Estimates, from a fitted model

Columns: ML-estimated lattice parameter a [Å]; ML-estimated Debye temperature θ_D [K]
R-3m La2InCl: 4.574, 200
cubic Pt0.99W0.01 (Fm-3m): 4.679, 230
tetragonal CoB2SiRu4 (I4/mcm): 6.37, 440
tetragonal KYCo4P4 (P4/mmm): 3.743, 380
rhombohedral Na4Hf2Ti3O12 (R-3c): 5.985, 500
I4/mmm LaMn4Ga8: 8.06, 340
I41/amd TbGaSb2: 6.53, 240
rhombohedral Li2Be2Sn0.2Pb0.8F8 (R-3m): 5.854, 350
hexagonal Tm6RuSb2 (P-62m): 8.30, 210
cubic Tm3.94Y0.06MgNi (F-43m): 13.84, 200
P-3c1 Rb2ZrSi3O9: 7.31, 480
cubic ZrFe1.85Co0.15 (Fd-3m): 7.68, 430
P41212 NaZnFe2HClO7: 7.20, 390
F-43m HfCu4.62Ag0.38: 7.34, 320
cubic Al2Ni0.92Zn0.08O4 (Fd-3m): 8.21, 730
hexagonal Ce5S3 (P63/mcm): 7.33, 220
F-43m Al2BaSe4: 8.16, 220
tetragonal AlV2ReO9 (P4/ncc): 7.38, 380
cubic ErFe4Ca3O12 (Im-3): 7.64, 570
tetragonal CaGe2P2 (P42mc): 4.625, 370
thiospinel FeCo2S4: 9.31, 410
cubic Pt0.92Sn0.08 (Fm-3m): 7.32, 220
cubic BiS (Fm-3m): 5.037, 160
hexagonal Ti0.18Hf0.82B2 (P6/mmm): 3.169, 760
cubic Ag0.63Au0.37 (Fm-3m): 4.715, 200
cubic Fe5Zn8 (I-43m): 8.00, 350
rhombohedral SrSiF6 (R-3): 6.216, 310
P4/mmm Au0.0092Ti0.9108Ta0.108Al0.972: 3.501, 490
tetragonal Ba2La3Si5 (P4/mnc): 5.268, 280
tetragonal Ca1.1Sm0.9CoO4 (I4/mmm): 3.680, 460
rhombohedral MnYF6 (R-3): 6.43, 290
tetragonal Ta2IrB2 (P4/mbm): 6.003, 410